# Machine-learning estimates for materials that may not exist

- Ba4Ta2O9 (P21/c): ML-r2SCAN mean electron mass 1.21 m_e
- Sr3Zn9Al2 (Immm): ML-r2SCAN plasma frequency 4.28 eV
- In0.125Al0.875P/AlAs0.5P0.5 on GaAs(001): ML-HSE06+SOC (remark: this method failed a lab check) electron barrier from the first layer into the second 0.08 eV
- Ca2Zn3Si5 (Ibam): ML-r2SCAN shear modulus 32.8 GPa
- hexagonal lithium strontium phosphate (P63, #173): ML-r2SCAN hole mass 7.2 m_e
- RaMg2As2 (P-3m1), (0001) surface: ML-r2SCAN surface energy 0.64 J/m2
- Ag2Ge11H16S7O5 (C2): ML-r2SCAN+rVV10 hole mass 2.64 m_e
- monoclinic SrCa4Se5 (C2/m, #12): ML-r2SCAN+rVV10 hole mass 0.78 m_e
- tetragonal bismuth tantalate (I41/a, #88): ML-r2SCAN electronic permittivity 5.46
- orthorhombic Ba2TaAs3 (Cmcm, #63): ML-r2SCAN+rVV10 (remark: without LO-TO splitting) top optical phonon 269 cm-1
- monolayer PbI2 on Ni(100): ML-r2SCAN+rVV10 unrelaxed work of separation 1.82 J/m²
- amorphous Ge38Mo36Si15Al11 oxynitride with 5% N: ML-r2SCAN+rVV10 (remark: a learned potential made the glass) formation energy -2.19 eV/atom